Estimated by a model fitted to DFT

wurtzite ZnO, complex of a vacancy left by a missing O atom and Y occupying one Zn site at nearest-neighbour separation by surrogate HSE06 (remark: shallow levels aren't counted) => +3/+1 level, VBM-referenced 1.13 eV
beta-Si3N4 (space group P63/m), Lu at a site normally held by Si immediately neighbouring the Be_Si substitutional defect by ML-predicted HSE06 => binding energy (Fermi level at the valence band's top) 1.86 eV
Al2O3, Si atom at an interstitial site, q = +2, θ-phase by ML-predicted r2SCAN => migration enthalpy 0.86 eV
c-In2O3, C_O substitutional defect paired with Y occupying one In site at nearest-neighbour distance by ML-predicted HSE06 (remark: shallow levels aren't counted) => ε(+4/+2) − E_V 2.22 eV